# Properties predicted by machine learning (not first-principles results)

compound; symmetry; functional; Young's modulus E [GPa]
Nd3Co8Ni12P6; Fm-3m; ML-DFT (r2SCAN); 202
V2Mn5Co2Ga3; I-4m2; ML-DFT (r2SCAN); 179
MgGeP; P21/m; ML-r²SCAN+rVV10; 78
BiCs2S4; P4/nnc; ML-r²SCAN+rVV10; 22